ML-RPBE predicts that the (130) face of Hf4BSe2 [Cmcm, no. 63] has an E_ads(H) from RPBE of -1.0 eV.
ML-r²SCAN predicts that the (102) face of HgGe3Te4 [I-42m, no. 121] has a DFT-r2SCAN adsorption energy of atomic fluorine of -0.2 eV.